{"compound": "monoclinic InHfO2(SbO4)", "space_group": "C2, no. 5", "system": "neutral O vacancy, μ_O at the O-rich limit", "method": "ML-HSE", "energy of formation [eV]": 3.08}
{"compound": "orthorhombic TiTa2ON4", "space_group": "Cmcm, no. 63", "system": "Al dopant on a Ti site", "method": "an ML model of the study of a defect (r2SCAN, against HSE06's band edges)", "remark": "further charges may be stable", "defect formation energy E_f (E_F at midgap, most favorable chemical potentials) [eV]": 1.31}
{"compound": "orthorhombic Mo3AgSn5", "space_group": "Pnma, no. 62", "system": "(101) facet", "method": "ML-r²SCAN", "E_vac − E_F [eV]": 4.35}
{"compound": "orthorhombic KCa4(BO3)3", "space_group": "Ama2, no. 40", "system": "N dopant on an O site", "method": "ML-DD-RSH-CAM", "remark": "further charges may be stable", "E(+1/0) - E_VBM [eV]": 1.86}
{"compound": "In4Ge2O7S3", "space_group": "P-4m2", "system": "S on Ge's site, in the growth that favours it most", "method": "ML-r2SCAN with HSE06 band edges", "remark": "further charges may be stable", "defect formation energy E^f for a mid-gap Fermi level [eV]": 4.37}
{"compound": "monoclinic BeSn3CaP", "space_group": "P2_1/m, no. 11", "system": "(10-2) facet", "method": "ML-r2SCAN+rVV10", "specific surface energy [J m⁻²]": 0.67}
{"compound": "monolayer MoS2 on Hf(0001)", "method": "ML-r2SCAN+rVV10 with HSE06 band edges", "remark": "this method failed a lab check", "electron injection barrier [eV]": 0.88}
{"compound": "tetragonal Al2MnCo", "space_group": "P4/mmm, no. 123", "system": "(104) facet", "method": "ML-r²SCAN", "specific surface energy [J m⁻²]": 1.87}